InP/In0.375Ga0.625As0.9375P0.0625 on InP(110)
functional: ML-HSE06+SOC
remark: this method failed a lab check
hole barrier from the first layer into the second: -0.5 eV

zinc oxide/AlGaN (Al content 75%) heterojunction, (10−10) orientation, at the in-plane lattice constant of Mg₀.₃₇₅Zn₀.₆₂₅O
functional: ML-HSE06+SOC
remark: this method failed a lab check
hole barrier from the first layer into the second: 0.5 eV

In₀.₂₅Al₀.₃₇₅Ga₀.₃₇₅As/In₀.₆₈₇₅Al₀.₀₆₂₅Ga₀.₂₅P heterojunction, (110) orientation, at the in-plane lattice constant of InP
functional: ML-HSE06+SOC
remark: this method failed a lab check
hole barrier from the first layer into the second: 0.3 eV

In₀.₀₆₂₅Al₀.₉₃₇₅As₀.₅₆₂₅P₀.₄₃₇₅/gallium phosphide heterojunction, (001) orientation, at the in-plane lattice constant of GaAs
functional: ML-HSE06+SOC
remark: this method failed a lab check
hole barrier from the first layer into the second: -0.4 eV

SiGe (Ge content 46.875%)/In₀.₁₂₅Ga₀.₈₇₅As₀.₈₇₅P₀.₁₂₅ heterojunction, (001) orientation, at the in-plane lattice constant of Si₀.₂₅Ge₀.₇₅
functional: ML-HSE06+SOC
remark: this method failed a lab check
hole barrier from the first layer into the second: 0.1 eV

In₀.₂₅Ga₀.₇₅As₀.₀₆₂₅Sb₀.₉₃₇₅/In₀.₂₅Al₀.₁₈₇₅Ga₀.₅₆₂₅Sb heterojunction, (001) orientation, at the in-plane lattice constant of In₀.₂₅Al₀.₇₅As₀.₅Sb₀.₅
functional: ML-HSE06+SOC
remark: this method failed a lab check
hole barrier from the first layer into the second: 0.0 eV

InGaAs (In content 62.5%)/In₀.₇₅Al₀.₂₅As₀.₈₁₂₅P₀.₁₈₇₅ heterojunction, (001) orientation, at the in-plane lattice constant of GaAs
functional: ML-HSE06+SOC
remark: this method failed a lab check
hole barrier from the first layer into the second: 0.2 eV

InAlSb (In content 81.25%)/HgZnTe (Hg content 62.5%) heterojunction, (110) orientation, at the in-plane lattice constant of CdSe₀.₃₁₂₅Te₀.₆₈₇₅
functional: ML-HSE06+SOC
remark: this method failed a lab check
hole barrier from the first layer into the second: 0.3 eV